Estimates, from a fitted model

Columns: ML-estimated lattice parameter [nm]; ML-estimated Debye temperature [K]
LaCu₂O₂ (space group P4/nmm, No. 129): 0.454 304
TbVSe₄ (space group Fm3̄m, No. 225): 0.87 207
CaFe4As12 (space group Im-3): 0.83 403
B₂Ti₂Bi₂O₃ (space group I4/mmm, No. 139): 0.413 254
Hf₂CuB₃ (space group P4̄m2, No. 115): 0.328 521
Pr₀.₂₇Tb₀.₆₃Fe₄Sb₁₂ (space group Im3̄, No. 204): 0.95 297
Bi₀.₈Al₁.₂Se₃ (space group P6₁, No. 169): 0.86 195
Ce₄PdAs (space group F4̄3m, No. 216): 1.02 172